ML estimates for known or invented materials (not first-principles results):

Au(111) on LaAlO3(11−20) (rhombohedral perovskite structure) was studied in ML-r²SCAN+rVV10 with HSE06 band edges, where its barrier height ΦBn equals 2.12 eV.
the Zr (0001)/NaF (110) interface was studied in ML-r²SCAN+rVV10 with HSE06 band edges, where its barrier height ΦBn equals 1.75 eV.
Within ML-r²SCAN+rVV10 with HSE06 band edges, Cu(111) on BaF2(110) (fluorite structure) is found to have a barrier height ΦBn of 4.08 eV.
the RuAl (110)/Li2SiO3 (100) interface was studied in ML-r²SCAN+rVV10 with HSE06 band edges, where its barrier height ΦBn equals 3.16 eV.